Rough figures, taken from calculations and perturbed at random

When a nearest-neighbor pair of Ti on the Si site and C substituting for Si in β-Si3N4 is calculated with approximate HSE06, the pair binding energy for a Fermi level at the valence band's top is 0.57 eV.
When a vacancy of Zn next to a vacancy of Zn in zinc-blende ZnSe in F-43m is calculated with approximate HSE06 (remark: v_Zn–v_Zn can rearrange into a lower defect), the binding energy associated with v_Zn(-2) + v_Zn(-2) → v_Zn–v_Zn(-4) is -1.67 eV.
When Ga occupying one Si site in the first coordination shell of the Al-on-Si substitution in α-quartz SiO2 is calculated with approximate HSE06, the 0/-1 ionization level above the VBM is 1.24 eV.
When a complex of Ti in place of one Mg atom and an extra, interstitial H atom in rock-salt MgO is calculated with approximate HSE06, the charge-conserving binding energy for Ti_Mg(+1) + H_i(+1) → Ti_Mg–H_i(+2) is -0.74 eV.
When Mg on the Si sublattice adjacent to a single Ge atom replacing Si in 4H-SiC in P63mc is calculated with approximate HSE06, the -1/-2 thermodynamic level (from VBM) is 1.46 eV.
We ran approximate HSE06 on the nearest-neighbour configuration of a single B atom replacing Ge and B on the Ge sublattice in SiGe, ordered as zinc blende (the real alloy is random) and found that its binding energy with pair and constituents neutral is -0.59 eV.
When a nearest-neighbor pair of phosphorus substituting for germanium and gallium at a germanium site in diamond-cubic Ge in Fd-3m is calculated with approximate HSE06, the binding energy (Fermi level at the valence band's top) is 0.69 eV.
When In on Si's site next to Se on Si's site in silicon is calculated with approximate HSE06, the binding energy at E_F = mid-gap is 1.69 eV.
When the 1NN complex of a vacant Se site with a vacancy on the W sublattice in 2H-WSe2 is calculated with approximate HSE06 (remark: a lower state of v_Se–v_W(-1) may be missing), the complex binding energy, v_Se(0) + v_W(-1) → v_Se–v_W(-1) is 2.09 eV.
We ran approximate HSE06 on the first-neighbour pair formed by a single C atom replacing O and a single Ta atom replacing Hf in monoclinic HfO2 in P21/c and found that its binding energy of the pair in charge state -1 is 1.42 eV.
When Ga on As's site next to Si on As's site in zinc-blende GaAs is calculated with approximate HSE06, the binding energy, neutral complex from neutral partners is 1.05 eV.
We ran approximate HSE06 on the V_Al-H_i complex in wurtzite AlN and found that its E_C − ε(+1/0) is 3.89 eV.
When Al at a Ga site paired with a F_N substitution in wurtzite GaN is calculated with approximate HSE06, the charge-neutral pair binding energy is -0.17 eV.
When the Ca_Al-La_Al pair in α-Al2O3 is calculated with approximate HSE06, the binding energy evaluated at the valence band's top is -0.13 eV.
When H_int, q = +1 in Hf0.5Zr0.5O2 in hafnia's polar orthorhombic form, with Hf and Zr in alternate (001) planes is calculated with approximate r2SCAN, the rate-limiting migration barrier (within the (0 1 0) plane) is 1.02 eV.
We ran approximate HSE06 on O replacing a C atom next to an extra, interstitial C atom in diamond and found that its neutral-state association energy is 9.46 eV.
When substitutional fluorine on the oxygen sublattice next to nitrogen on the oxygen site in beta-Ga2O3 in C2/m is calculated with approximate HSE06, the binding energy (positive if they attract) (F_O(+1) + N_O(+1) → F_O–N_O(+2)) is -0.64 eV.
When the C_S-Nb_Mo complex in 2H-MoS2 in P63/mmc is calculated with approximate HSE06, the complex binding energy, C_S(0) + Nb_Mo(-1) → C_S–Nb_Mo(-1) is 0.01 eV.
When a vacancy of S next to a vacancy of Zn in zinc-blende ZnS is calculated with approximate HSE06, the binding energy with pair and constituents neutral is 3.58 eV.
When Cu in interstitial configuration in charge state 0 in wurtzite BeO (unpaired electrons: 1) is calculated with approximate HSE06, the migration barrier (within the (0 0 1) plane) is 0.93 eV.
We ran approximate HSE06 on the first-neighbour pair formed by B on the N sublattice and a single Mg atom replacing B in h-BN in P63/mmc and found that its transition level for +1/0 relative to the VBM is 2.5 eV.
When a Na atom occupying a Cd site next to a Na_Cd substitution in zinc-blende CdTe in F-43m is calculated with approximate HSE06, the binding energy evaluated at the conduction band's bottom is -0.42 eV.
When Ti(i)^+4 in crystalline InGaZnO4, with Ga and Zn ordered in rows is calculated with approximate HSE06 (remark: In r2SCAN a form with the displaced host atom further from the guest, or the host further rearranged, lies up to 0.9 eV below the lowest compact form), the hopping barrier for long-range diffusion (along [0 1 0]) is 1.5 eV.
When Sb on Ge's site next to a vacancy of O in rutile GeO2 is calculated with approximate HSE06, the neutral complex dissociation energy is 1.31 eV.